Estimates, from a fitted model

Columns: ML-estimated dielectric constant; ML-estimated bulk modulus [GPa]; ML-estimated Debye temperature [K]
Sm0.45Ca0.55MnO3, 25, 167, 540
Gd2SrNa7B15O30, 6.6, 52, 440
NiMnS3 [No. 62], 14, 72, 360
Bi5NaBr2O10, 30, 51, 220
W2TlAlO8, 9, 54, 290
Pr2Ge2O7, 13, 126, 420
AlTaMn2O6 [No. 146], 19, 176, 510
Co1.69Cd1.28As0.2P1.8O8, 9, 90, 430
Mo5Li14O22, 7.0, 47.1, 450
MgMn2O8, 6.6, 27.4, 320
Ba2InNb0.2Ta0.8Mo0.02O6.06 [Fm-3m], 28, 154, 440
NdKP2Se7, 12, 22.9, 170
NiCa3O4, 12, 123, 570
HBrO2, 5.6, 15.3, 200
Al2Eu3P4, 15, 59, 310
Eu4Cs2Ta2Ag2O13, 21, 110, 300
TiYIO6, 21, 100, 390
Li3CoO3, 9, 81, 550
Mg3CaGeN4, 14, 118, 600
TaGdSeI6, 10, 15.1, 120
Rb0.25Na0.75I, 6.3, 14.1, 140
MgMnY2O6, 17, 171, 550
Ba4SbPO [No. 107], 28, 38.3, 190
Mn2Na2Ge2O7, 9, 79, 420
Ca6TeS5, 10, 58, 380
Ge3TiO8 [No. 60], 24, 226, 730
HoYO3, 17, 153, 450
TiTaBO6, 37, 160, 560
YbTbS3, 18, 83, 270
CdH12SO9, 5.9, 23.7, 330
MgSr2C2O7, 8, 77, 440
PbGe0.48Mn0.52O3, 62, 82, 290